Estimates, from a fitted model

Columns: ML-estimated index of refraction; ML-estimated volume per atom V₀ [Å³]; ML-estimated bulk modulus [GPa]; ML-estimated heat conductivity [W/(m K)]
O5Pb3S is 2.16 17.50 32 1.35
Na2Eu4NiH6N4O3 (P-1) is 2.14 12.58 54 3.17
Be2HfO4 is 1.90 9.30 200 7.9
ZnCo3SnAs2P3 is 4.18 15.46 120 8.4
Rb2Ca2S2.76W0.24O12 is 1.55 15.67 36 1.41
Al4Ag14O13 is 2.38 14.47 90 1.68
Ca5As3F is 2.93 23.3 54 1.83
EuC2N2 is 1.82 17.57 30 3.52